Machine-learning estimates, not calculations

Formula & Method & Remark & Work of separation [J/m²] \\
\hline
I4mm BaSrTi2O6(110) [perovskite (100)] on Fm-3m NaCl(100) & ML-r²SCAN+rVV10 & - & 1.1 \\
hexagonal Zr5Al3C (10-10) deposited on hexagonal Ti (10-11) & ML-r²SCAN+rVV10 & - & 3.8 \\
orthorhombic BaCu2Se2 (001) deposited on pyroxene-type BiGaO3 (010) & ML-r²SCAN+rVV10 & - & 0.6 \\
cubic ZnFe2O4 (110) deposited on mullite-type Bi2Al4O9 (100) & ML-r²SCAN+rVV10 & - & 1.5 \\
P4/mbm V3B2(100) on P63/mmc C(0001) & ML-r²SCAN+rVV10 & - & 1.3 \\
hexagonal AuSn (10-10) deposited on rhombohedral Ni3C (01-12) & ML-r²SCAN+rVV10 & - & 3 \\
hexagonal PtSn (10-10) deposited on hexagonal NbB2 (0001) & ML-r²SCAN+rVV10 & - & 3.3 \\
aragonite-type LaBO3 (100) deposited on trigonal HfSe2 (0001) & ML-r²SCAN+rVV10 & - & 0.4 \\
I4/mmm NbGa3(101) on Cmcm DyCl3(001) & ML-r²SCAN+rVV10 & this method failed a lab check: work of separation & 0.6 \\
Fm-3m ZrN(100) on Fm-3m Ir2P(100) & ML-r²SCAN+rVV10 & - & 3.9 \\
delafossite PtCoO2 (01-12) deposited on hexagonal CrSb (10-10) & ML-r²SCAN+rVV10 & - & 2 \\
BeO (11−20)/Cu (001) interface & ML-r²SCAN+rVV10 & this method failed a lab check: a work of adhesion's change between two substrates & 0.7 \\
Fm-3m Co2FeAl(110) on P-43m Cu3TaTe4(100) & ML-r²SCAN+rVV10 & this method failed a lab check: work of separation & 1.2 \\
hexagonal Mo2GaC (0001) deposited on orthorhombic LaScO3 (100) & ML-r²SCAN+rVV10 & this method failed a lab check: work of separation & 2.1 \\
Pm-3m LaPd3(111) on R32 Ni3Se2(01-12) & ML-r²SCAN+rVV10 & - & 1.4 \\
tetragonal Hf2Ge (101) deposited on D03 LaMg3 (100) & ML-r²SCAN+rVV10 & - & 2.2 \\
P-3m1 PtSe2(0001) on P6/mmm BaAg5(0001) & ML-r²SCAN+rVV10 & - & 1 \\
hexagonal ZnO (11-20) deposited on zinc-blende BeTe (110) & ML-r²SCAN+rVV10 & - & 1 \\
monoclinic LaTaO4 (100) deposited on cubic ZnSe (110) & ML-r²SCAN+rVV10 & - & 0.8 \\
CsCl-type HoHg (100) deposited on rhombohedral RbHoSe2 (0001) & ML-r²SCAN+rVV10 & this method failed a lab check: work of separation & 0.3 \\
fcc Co (110) deposited on hexagonal YCu5 (0001) & ML-r²SCAN+rVV10 & - & 3.7 \\
tetragonal Zr2Ni (110) deposited on rhombohedral ScBO3 (10-11) & ML-r²SCAN+rVV10 & this method failed a lab check: work of separation & 1.2 \\
CsCl-type TbZn (111) deposited on tetragonal LiOH (001) & ML-r²SCAN+rVV10 & this method failed a lab check: work of separation & 1 \\
WC-type MoP (10-10) deposited on hexagonal PdTe (10-11) & ML-r²SCAN+rVV10 & - & 1.6 \\